# Estimates from a network trained on simulations for possibly hypothetical materials (not simulated directly)

ML-r2SCAN+U gives HfAsVO6 in P42nm (remark: without LO-TO splitting) a highest phonon wavenumber at q = 0 (without LO–TO splitting) of 800 cm⁻¹.
ML-r2SCAN meta-GGA gives TiCr₃In₆Ru₂O₂₄ in Aea2 (remark: without LO-TO splitting) a highest phonon wavenumber at q = 0 (without LO–TO splitting) of 858 cm⁻¹.
ML-r2SCAN+rVV10 predicts that BaCa₈Bi₆ in R3̄ (remark: without LO-TO splitting) has a highest phonon wavenumber at q = 0 (without LO–TO splitting) of 199 cm⁻¹.
ML-r2SCAN meta-GGA gives Na₂C₂O₄ in Pbam (remark: without LO-TO splitting) a highest phonon wavenumber at q = 0 (without LO–TO splitting) of 1722 cm⁻¹.
ML-r2SCAN meta-GGA predicts that Li3Si2Ge4N9 in P-1 (remark: without LO-TO splitting) has a highest phonon wavenumber at q = 0 (without LO–TO splitting) of 956 cm⁻¹.
ML-HSEsol gives cubic perovskite RbTaO₃ (remark: without LO-TO splitting) a highest phonon wavenumber at q = 0 (without LO–TO splitting) of 460 cm⁻¹.
ML-r2SCAN meta-GGA predicts that AgIn₅S₈ in F4̄3m (remark: without LO-TO splitting) has a highest phonon wavenumber at q = 0 (without LO–TO splitting) of 351 cm⁻¹.
ML-r2SCAN+rVV10 predicts that CsNdBeTe3 in P3m1 (remark: without LO-TO splitting) has a highest phonon wavenumber at q = 0 (without LO–TO splitting) of 453 cm⁻¹.
ML-r2SCAN meta-GGA predicts that Ga₃BRh₆ in R3̄m (remark: without LO-TO splitting) has a highest phonon wavenumber at q = 0 (without LO–TO splitting) of 499 cm⁻¹.
ML-r2SCAN meta-GGA gives ZnBe₅N₄ in Cc (remark: without LO-TO splitting) a highest phonon wavenumber at q = 0 (without LO–TO splitting) of 935 cm⁻¹.
ML-r2SCAN+U gives Gd₈TiV₃O₂₀ in Pnma (remark: without LO-TO splitting) a highest phonon wavenumber at q = 0 (without LO–TO splitting) of 814 cm⁻¹.
ML-r2SCANh gives Ca₁₆PtSi₇O₃₂ in P1 (remark: without LO-TO splitting) a highest phonon wavenumber at q = 0 (without LO–TO splitting) of 1042 cm⁻¹.
ML-r2SCAN meta-GGA gives AcY12Zn3Ag10 in Cmmm (remark: without LO-TO splitting) a highest phonon wavenumber at q = 0 (without LO–TO splitting) of 175 cm⁻¹.
ML-r2SCAN+U predicts that BaCaMnF7 in P21/c (remark: without LO-TO splitting) has a highest phonon wavenumber at q = 0 (without LO–TO splitting) of 602 cm⁻¹.
ML-r2SCAN meta-GGA gives LaIr3B2 in P6/mmm (remark: without LO-TO splitting) a highest phonon wavenumber at q = 0 (without LO–TO splitting) of 593 cm⁻¹.
ML-r2SCAN meta-GGA predicts that Nb₃S₂ in Aem2 (remark: without LO-TO splitting) has a highest phonon wavenumber at q = 0 (without LO–TO splitting) of 404 cm⁻¹.